Surrogate-model predictions

According to surrogate DFT-HSE06, the (Ta_Al + W_Al) complex in theta-Al2O3 (C2/m, No. 12) (remark: shallow levels aren't counted) has a (4+/3+) level's depth below the conduction band minimum of 4.73 eV.
At the ML-predicted DFT-HSE06 level, the (Cu_Hf + N_O) complex in monoclinic HfO2 (P2_1/c, No. 14) (remark: shallow levels aren't counted) shows a (+/0) level's depth below the conduction band minimum of 3.47 eV.
At the surrogate DFT-HSE06 level, the (Cl_C + Li_i) complex in 4H-SiC (remark: shallow levels aren't counted) shows a (2+/+) level's depth below the conduction band minimum of 0.84 eV.
According to ML-estimated DFT-HSE06, the (Fe_Hf + Ti_Si) complex in zircon-type HfSiO4 (remark: shallow levels aren't counted) has a (−/2−) level's depth below the conduction band minimum of 3.11 eV.
At the ML-estimated DFT-HSE06 level, Sr on Ga's site next to Zn on Ga's site in wurtzite GaN (P63mc) (remark: shallow levels aren't counted) shows a (0/−) level's depth below the conduction band minimum of 2.56 eV.
According to surrogate DFT-HSE06, the (Cl_O + Li_Ge) complex in rutile GeO2 (P4_2/mnm, No. 136) (remark: shallow levels aren't counted) has a (2+/+) level's depth below the conduction band minimum of 3.6 eV.
According to estimated DFT-HSE06, Cd on Y's site next to Sc on Y's site in cubic Y2O3 (Ia-3) (remark: shallow levels aren't counted) has a (0/−) level's depth below the conduction band minimum of 4.57 eV.
At the surrogate DFT-HSE06 level, the (Re_B + S_N) complex in cubic B1 N1 (F-43m, No. 216) (remark: shallow levels aren't counted) shows a (+/0) level's depth below the conduction band minimum of 1.93 eV.